These notes report only estimates from a machine-learned model of what the named methods would give, not calculations or measurements. Some random noise has been added.

ML-predicted DFT (r2SCAN) relaxed separation work for Ta(110) bonded to HfO2(101) (tetragonal zirconia structure) with a sheet density of 1.3e15 Cl atoms per cm² in between (remark: not checked against measurements): 0.2 J/m^2.
We consider Sb(0001)/Sr2TiO4(001) (K2NiF4 type) with 8.3 atoms of O per square nanometre between film and substrate (remark: this method failed a lab check: a work of adhesion's change between two substrates), for which the ML-predicted r2SCAN+rVV10 work of separation (relaxed, with the impurity staying on whichever surface gives the lower energy) is about 0.4 J/m^2.
Modelling an overlayer of Ga(010) on CoSi(001) (FeSi type) with 4.2e14 atoms/cm² of H at the buried interface (remark: not checked against measurements) with ML-predicted DFT (r2SCAN), one finds that the relaxed separation energy per unit area is about 1.58 J/m^2.
For a film of In(101) on MoB2(10-14) (rhombohedral MoB2 type) with F at 0.60 monolayer coverage at the interface (remark: not checked against measurements), the relaxed interfacial work of separation expected from ML-predicted DFT (r2SCAN) is 0.66 J/m^2.
Q: What is the ML-predicted r2SCAN+rVV10 relaxed work of separation (cost per unit area of detaching the film, with the impurity on the more favourable face) for the Ag(111)/Hf-terminated HfB2(0001) (aluminium diboride type) stack with C at 1.7 atoms per nm² between the layers (remark: this method has passed no lab check, and failed one on pairs that react)? A: 3.2 J/m^2.
Property: relaxed separation work (lower of the values for leaving the impurity on the film or on the substrate); system: Ru(0001)/C-terminated W2C(110) (ζ-Fe2N type) with Al at a dose of 8.4e14 cm^-2 between film and substrate (remark: this method has passed no lab check, and failed one on pairs that react); ML-predicted r2SCAN+rVV10 value: 3.5 J/m^2.
Applied to the Ir(001)/TiO2(100) (rutile structure) junction incorporating N at a dose of 2.5e14 cm^-2 (remark: this method failed a lab check: a work of adhesion's change between two substrates), ML-predicted r2SCAN+rVV10 gives the relaxed separation work (lower of the values for leaving the impurity on the film or on the substrate) as 1.17 J/m^2.
